Throughout this document, values are a machine-learned model's estimates of what the named functional would produce, not calculations or measurements. Some random noise has been added.

For reference, the ML-r2SCAN+rVV10 work of separation (relaxed separated slabs minus the joined interface, per unit area, with the impurity on its preferred side) for W(110) deposited over Al at a dose of 8.0e14 cm^-2 on wurtzite-type ZnO(10-10) (remark: this method failed a lab check: a work of adhesion's change between two substrates) is about 2.30 J/m².
Evaluating the relaxed interfacial work of separation for the interface between Os(0001) and Co2Si-type Ni2Si(210) containing an amount of O equivalent to 0.42 ML (remark: this method has passed no lab check, and failed one on pairs that react) with ML-r2SCAN+rVV10 gives 2.73 J/m2.
The ML-r2SCAN number for the relaxed separation work (lower of the values for leaving the impurity on the film or on the substrate) of the Cr(110)/TiN(110) (rock salt structure) stack with S impurities at 9.2e14 cm⁻² between the layers (remark: not checked against measurements) is about 1.50 J/m².
If you need the film-substrate work of separation (including relaxation, with the impurity remaining on the surface where it is more stable) for Ni2Si(210) (Co2Si structure) covered first with an amount of Cl equivalent to 0.39 ML and then with W(110) (remark: this method has passed no lab check, and failed one on pairs that react), ML-r2SCAN+rVV10 gives about 0.4 J/m².
This section concerns Al(111) deposited over 8.7 atoms/nm² of P on MgB-ended aluminium diboride-type MgB2(10-14) (remark: this method has passed no lab check, and failed one on pairs that react), whose work of adhesion (energy per area to part the interface into relaxed surfaces, leaving the impurity where the energy is lower) in ML-r2SCAN+rVV10 is about 1.60 J/m².
